compound & space group & functional & remark & result \\
\hline
NaZn3B & P6/mmm & ML-DFT (r2SCAN) & - & bulk resistivity at room temperature 17.4 uOhm cm \\
C$_{15}$H$_{14}$O$_{2}$ & Imma & ML-r2SCAN+rVV10 & - & effective mass of a hole (m*$_{h}$) 7.2 m_e \\
Be$_{2}$PO$_{3}$N & Pnma & ML-DFT (r2SCAN) & - & effective mass of a hole (m*$_{h}$) 1.89 m_e \\
Cs$_{2}$HgSiSe$_{4}$ & I$\bar{4}$2m & ML-r2SCAN+rVV10 & without LO-TO splitting & highest Γ-point phonon frequency 423 cm^-1 \\